At the ML-r²SCAN+rVV10 level, C20H32CdP4O6Se2 (space group P-1) shows a G of 5 GPa.

According to ML-DFT-r2SCAN, C7Cr2Sc5 (space group Cmmm) has a G of 103 GPa.

At the ML-DFT-r2SCAN level, Nb12RhSn3 (space group Cmc2_1) shows a G of 66 GPa.

At the ML-DFT-r2SCAN level, Au3IrMg32Zr8 (space group Cm) shows a G of 30 GPa.

According to ML-r²SCAN+U, CoGaWO6 (space group P42nm) has a G of 119 GPa.

At the ML-r²SCAN+U level, InNbO42W16 (space group P1) shows a G of 64 GPa.

At the ML-r²SCAN+rVV10 level, Al9MoSiV6Y3 (space group Pm) shows a G of 74 GPa.

At the ML-DFT-r2SCAN level, Mg3Mn3Fe10SiN3 (space group P4/mmm) shows a G of 73 GPa.